Machine-learned estimates follow: all values approximate what the named method would give, and none is a calculation or measurement. Some random noise has been added.

Turning to the N_Si substitutional defect at the junction of Y5Ge3 and Si(111) (remark: an idealized interface), the ML-estimated r²SCAN interface segregation energy (referenced to the dopant inside the semiconductor, negative if the best interface site attracts it) amounts to -3.4 eV.
The ML-estimated HSE06 prediction for the total binding energy (energy released on assembling the neutral cluster from isolated neutral defects) of a single BiC2V defect in diamond-cubic Ge (Fd-3m) is 1.92 eV.
The ML-estimated HSE06 value of the E_bind for neutral defects (> 0 is attractive) for Mo on Ga's site next to interstitial F in zinc-blende GaSb (F-43m) is about 1.3 eV.
Density functional theory with ML-estimated r²SCAN+rVV10 puts the impurity-modified work of separation for Cu(001) deposited over an amount of B equivalent to 0.15 ML on Sr-terminated SrMoO3(001) (remark: this method has passed no lab check, and failed one on pairs that react) at 1.9 J/m^2.
Density functional theory with ML-estimated r²SCAN puts the interfacial segregation energy (energy at the preferred interface site, taking the semiconductor interior as zero) for substitutional Sb at the plane of contact between Lu and Si(001) (remark: an idealized interface) at -0.90 eV.
This section concerns interstitial Sc at the buried interface of ScNiGa2-covered Si(001) (remark: an idealized interface), whose best-site segregation energy (interface minus semiconductor interior) in ML-estimated r²SCAN is about -2.1 eV.
For the binding energy (positive if they attract) (between neutral defects) of the Te_{S}–Na_{i} center in 2H-WS2 (P63/mmc), ML-estimated HSE06 yields about 0.26 eV.
For a system consisting of Pd-terminated PdCoO2(0001) coated with Pd(001), with 2/3 ML of H at the boundary (remark: not checked against measurements), the ML-estimated r²SCAN interfacial work of separation is 2.8 J/m^2.
Q: What is the ML-estimated r²SCAN+rVV10 interfacial work of separation (both surfaces relaxed, impurity retained by the one that binds it more strongly) for a film of Ni(111) on baddeleyite-type ZrO2(001) with 11.2 atoms/nm² of B at the interface (remark: this method failed a lab check: a work of adhesion's change between two substrates)? A: 2.0 J/m^2.
For a system consisting of C49-type TiSi2(111) covered first with 4.9e14 F atoms per square centimetre and then with Ag(001) (remark: this method has passed no lab check, and failed one on pairs that react), the ML-estimated r²SCAN+rVV10 interfacial work of separation (both surfaces relaxed, impurity retained by the one that binds it more strongly) is about 0.9 J/m^2.
For Te on the Si sublattice at the interface between ErSi and Si(110) (remark: an idealized interface), ML-estimated r²SCAN gives the interfacial segregation energy (energy at the preferred interface site, taking the semiconductor interior as zero) as about -2.3 eV.
The dopant segregation energy obtained with ML-estimated r²SCAN for one Cl atom in an interstitial position in the interfacial region of Ti3Pd5/Si(110) (remark: an idealized interface) is about -3.31 eV.
The ML-estimated HSE06 value of the binding energy for neutral defects (positive = bound) for a pair made of tantalum at an interstitial site and tungsten incorporated on the boron sublattice in cubic BAs is about 2.1 eV.
Entry for the Ir(111)-on-VN(001) interface carrying a sheet density of 9.8e14 Mn atoms per cm² (remark: not checked against measurements): ML-estimated r²SCAN separation energy per unit area (after relaxation, impurity kept on the side that minimizes the energy) = about 3.40 J/m^2.
We consider C on Si's site next to Cu on Si's site in HfSiO4 (I41/amd), for which the ML-estimated HSE06 binding energy (positive if they attract) (between neutral defects) is about 0.33 eV.
For the Co_i–Fe_i complex in TeZn, we find the ML-estimated HSE06 E_bind (neutral pair from neutral constituents, energy cost of separating the pair) to be 1.8 eV.
